Machine-learning estimates, not calculations

* alpha-Al2O3 (space group R-3c), Cu at an interstitial site in the first coordination shell of one Ti atom in place of a host Al atom: ML-predicted HSE06 binding energy (positive if they attract) (between neutral defects) 2.78 eV
* monoclinic HfO2, Sc_Hf-Ta_Hf complex: surrogate HSE06 binding energy (positive if they attract) (Fermi level at the host's own trapped hole's level) -0.09 eV
* Si-I, substitutional Ag on the Si sublattice paired with Zr substituting for Si: ML-HSE06 energy gain upon Ag_Si(+1) + Zr_Si(0) → Ag_Si–Zr_Si(+1) 0.76 eV
* wurtzite GaN, F_N-Li_i pair: estimated HSE06 binding energy (positive if they attract) (F_N(0) + Li_i(+1) → F_N–Li_i(+1)) 0.44 eV
* 3C-SiC, H atom occupying a C site next to P in place of one Si atom: surrogate HSE06 pair binding energy for a Fermi level at the valence band's top -0.12 eV
* Hf0.5Zr0.5O2 in hafnia's polar orthorhombic form, with Hf and Zr in alternate (001) planes, Ga_Zr-S_O complex: ML-predicted HSE06 defect-pair binding energy for Ga_Zr(-1) + S_O(+4) → Ga_Zr–S_O(+3) 2.59 eV
* zinc-blende GaAs (space group F-43m), complex of selenium on the arsenic site and silicon on the arsenic site: estimated HSE06 binding energy (attraction positive) for Se_As(+1) + Si_As(-1) → Se_As–Si_As(0) 0.28 eV